Estimated by a model fitted to DFT

formula & functional & remark & result \\
\hline
cubic gallium arsenide (100) covered by tetragonal strontium orthotitanate (001) & ML-r²SCAN+rVV10 & - & separation work 1.2 J m-2 \\
tetragonal copper gallium diselenide (110) covered by orthorhombic Ca$_3$VN$_3$(001) & ML-r²SCAN+rVV10 & - & separation work 1.3 J m-2 \\
cubic zirconium nitride (100) covered by tetragonal CuAu(001) & ML-r²SCAN+rVV10 & - & separation work 2.4 J m-2 \\
Im-3m Na(110) on I4/mcm Mo2B(101) & ML-r²SCAN+rVV10 & - & separation work 1.4 J m-2 \\
tetragonal yttrium disilicide (103) covered by hexagonal magnesium(0001) & ML-r²SCAN+rVV10 & - & separation work 1.4 J m-2 \\
cubic rubidium chloride (110) covered by face-centered cubic palladium(111) & ML-r²SCAN+rVV10 & this method failed a lab check: work of separation & separation work 0.5 J m-2 \\
cubic gallium arsenide (100) covered by orthorhombic ZrPtGe(100) & ML-r²SCAN+rVV10 & this method failed a lab check: work of separation & separation work 3 J m-2 \\
orthorhombic barium zinc oxysulfide (010) covered by cubic MgPd(111) & ML-r²SCAN+rVV10 & this method failed a lab check: work of separation & separation work 1 J m-2 \\
orthorhombic SrGa$_2$Te$_4$(010) covered by cubic LaPb$_3$(111) & ML-r²SCAN+rVV10 & this method failed a lab check: work of separation & separation work 0.6 J m-2 \\
strontium(001) on a B-terminated tantalum diboride (0001) (aluminium diboride type) substrate & ML-r²SCAN+rVV10 & this method has passed no lab check, and failed one on pairs that react & ideal work of separation (W$_{sep}$) 2.4 J m-2 \\
P63/mmc Be(10-10) on P63/mmc WSe2(0001) & ML-r²SCAN+rVV10 & this method failed a lab check: work of separation & separation work 0.4 J m-2 \\
tetragonal titanium aluminide (101) covered by tetragonal zirconium monosulfide (001) & ML-r²SCAN+rVV10 & - & separation work 1.7 J m-2 \\
t-HfO$_2$(101) covered by rhombohedral potassium lanthanum sulfide (0001) & ML-r²SCAN+rVV10 & - & separation work 0.4 J m-2 \\
P4/mbm Nb3B2(111) on Fm-3m CaO(100) & ML-r²SCAN+rVV10 & this method failed a lab check: work of separation & separation work 1.2 J m-2 \\
hexagonal titanium(0001) covered by cubic YIr$_2$(111) & ML-r²SCAN+rVV10 & - & separation work 4.3 J m-2 \\
platinum(111) on a barium oxide (110) (rock salt type) substrate & ML-r²SCAN+rVV10 & this method failed a lab check: a work of adhesion's change between two substrates & ideal work of separation (W$_{sep}$) 1.5 J m-2 \\